Predictions of a model fitted to DFT for known or invented materials (not calculations):

compound; functional; remark; hole barrier from the first layer into the second [eV]
Al₀.₆₈₇₅Ga₀.₃₁₂₅P/In₀.₅Al₀.₃₁₂₅Ga₀.₁₈₇₅As₀.₈₁₂₅P₀.₁₈₇₅ heterojunction, coherently strained to (001)-oriented AlAs₀.₆₂₅P₀.₃₇₅; ML-HSE06 with spin–orbit coupling; this method failed a lab check; -0.72
In0.625Ga0.375As0.875P0.125/In0.5Al0.3125Ga0.1875As on GaAs(110); ML-HSE06 with spin–orbit coupling; this method failed a lab check; 0.16
In₀.₅Ga₀.₅Sb/In₀.₆₈₇₅Ga₀.₃₁₂₅Sb heterojunction, coherently strained to (001)-oriented InP; ML-HSE06 with spin–orbit coupling; this method failed a lab check; -0.05
In0.75Ga0.25As/InAs0.25P0.75 on GaAs(110); ML-HSE06 with spin–orbit coupling; this method failed a lab check; 0.36